These calculated values have been blurred a little, so none is exact.

Property: conduction band step from the substrate to the film; system: trigonal Te (10-10) on monoclinic Bi2O3 (010); approximate r²SCAN+rVV10 with HSE06 band edges value: about -1.2 eV.
For Pm-3m LaAlO3(110) on C2/c Nb2O5(100), the conduction band step from the substrate to the film at the approximate r²SCAN+rVV10 with HSE06 band edges level of theory is 0.83 eV.
With exchange and correlation described by approximate r²SCAN+rVV10 with HSE06 band edges, the conduction band step from the substrate to the film for P-AuBr (001) on trigonal SrZn2As2 (10-11) is about -0.34 eV.
Turning to orthorhombic MgTe2O5 (010) on tetragonal Ba2PbO4 (112), the approximate r²SCAN+rVV10 with HSE06 band edges conduction band step from the substrate to the film amounts to 2.3 eV.
Modelling cubic InP (100) on monoclinic Sb2AsS2 (20-1) with approximate r²SCAN+rVV10 with HSE06 band edges, one finds that the conduction band step from the substrate to the film is 0.52 eV.
Evaluating the conduction band step from the substrate to the film for cubic PbS (100) on trirutile MgSb2O6 (100) with approximate r²SCAN+rVV10 with HSE06 band edges gives about 1.09 eV.
Turning to tetragonal Cu2HgGeS4 (001) on orthorhombic SrBi2Ta2O9 (100), the approximate r²SCAN+rVV10 with HSE06 band edges conduction band step from the substrate to the film amounts to about 0.5 eV.
We consider orthorhombic Ge2ON2 (110) on orthorhombic BaSiN2 (010), for which the approximate r²SCAN+rVV10 with HSE06 band edges conduction band step from the substrate to the film is about -3.08 eV.
In this work, the conduction band step from the substrate to the film for tetragonal HfO2 (100) on orthorhombic Zn2SnO4 (100) [spinel (110)] at the approximate r²SCAN+rVV10 with HSE06 band edges level is about 3.15 eV.
For a system consisting of rock-salt MgO (100) on tetragonal CdSiAs2 (101), the approximate r²SCAN+rVV10 with HSE06 band edges conduction band step from the substrate to the film is 3.14 eV.
We consider hexagonal Na3As (0001) on monoclinic Ba2Bi2O5 (10-1), for which the approximate r²SCAN+rVV10 with HSE06 band edges conduction band step from the substrate to the film is about 0.15 eV.
For the conduction band step from the substrate to the film for cubic ZnSe (110) on orthorhombic BaMgF4 (010), the approximate r²SCAN+rVV10 with HSE06 band edges value is about -1.5 eV.
The approximate r²SCAN+rVV10 with HSE06 band edges result for the conduction band step from the substrate to the film of 1:2 ordered perovskite Ba3MgNb2O9 (11-20) on rock-salt TmN (100) (remark: 4f levels left out) is -0.34 eV.
